ML estimates for real and hypothetical materials

| Crystal | Theory | Remark | Static relative permittivity |
|---|---|---|---|
| a-B0.57Si0.21Ba0.15Sr0.07O1.5 | ML-r2SCAN | a learned potential made the glass | 6.6 |
| a-Na0.41Zn0.37B0.22O0.91 | ML-r2SCAN | a learned potential made the glass | 8 |
| amorphous Al78Mo22 oxide | ML-r2SCAN | a learned potential made the glass | 10 |
| amorphous Ni75Bi19La6 oxide | ML-r2SCAN | a learned potential made the glass | 17 |
| a-Hf0.51Ti0.31Si0.18O2 | ML-r2SCAN | a learned potential made the glass | 17 |
| a-Na0.67Ge0.26P0.07O1.03 | ML-r2SCAN | a learned potential made the glass | 8 |
| amorphous Si43Al38Ca19 oxide | ML-r2SCAN | a learned potential made the glass | 6.9 |
| amorphous Si53Mg24B23 oxynitride with 20% N | ML-r2SCAN | a learned potential made the glass | 6.0 |
| a-Mg0.56Zr0.28Al0.08Si0.08O1.4 | ML-r2SCAN | a learned potential made the glass | 14 |
| amorphous Ge36Se50Ga14 | ML-r2SCAN | a learned potential made the glass | 18 |
| a-Hf0.76Ti0.2Zr0.04Ox | ML-r2SCAN | a learned potential made the glass | 21 |
| a-Zn0.52Sn0.19W0.17Ga0.12O1.59 | ML-r2SCAN | a learned potential made the glass | 14 |
| Mo-Ir metallic glass (20 at.% Ir, balance Mo, density 3.013 g/cm³) | ML-r2SCAN | a learned potential made the glass | 17 |
| amorphous In49Al30Zn21 oxide | ML-r2SCAN | a learned potential made the glass | 13 |
| amorphous Al63Ti30Mg7 oxide | ML-r2SCAN | a learned potential made the glass | 13 |
| amorphous Ga55Al14S24Te7 | ML-r2SCAN | a learned potential made the glass | 17 |